formula  symmetry  method  predicted band gap [eV]
orthorhombic SbFeSn2O8  Immm  ML-HSE06  3.12
Si3SnBi3Te9S  P-1  ML-G0W0 with spin-orbit coupling  0.90
trigonal Sr-Au-Bi compound Sr2AuBi2  P-3m1  ML-HSE06  0.00
rhombohedral magnesium nickel manganese oxide (Mg3Ni3MnO8)  R-3m  ML-HSE06  3.63
triclinic magnesium molybdenum sulfide (MgMo3S4)  P1  ML-HSE06  1.92
triclinic LiLa2Mg3NbN6  P1  ML-DD-r²SCANH with spin-orbit coupling  3.13
TlSbSeS  P-1  ML-HSE06  1.27
trigonal Ge6Se3SO2  P-31m  ML-HSE06  0.80
tetragonal sodium silver tantalum sulfide (NaAg2TaS4)  P-4m2  ML-HSE06  2.84
FrRbV4Sb2O16  C2/m  ML-HSE06  4.21
monoclinic ordered Cs0.5Na1.5S5  P21/c  ML-HSE06  2.75
triclinic Zr14H21Cl3OP  P-1  ML-HSE06  0.00
RaCdSiTe4  Ama2  ML-HSE06  1.79
Am2Tc2Ir6Pt3O25  Fd-3m  ML-HSE06  0.06
orthorhombic BaYHO2  Imma  ML-HSEsol  4.39
hexagonal KNaRuSO6  P63mc  ML-HSE06  2.49